Estimates, from a fitted model

# ML-estimated shear modulus [GPa]; ML-estimated thermal conductivity λ [W m⁻¹ K⁻¹]
AgYGe is 56 2.44
CoCsBr3 is 7.0 0.76
CdDyTe4 is 20 0.81
HfCr0.2Al1.8 is 77 11.4
Sr3Se2O9 (R-3c, rhombohedral) is 31 1.72
TiC0.2275N0.6825 is 190 44.8
CaZn2S3O12 is 33 1.89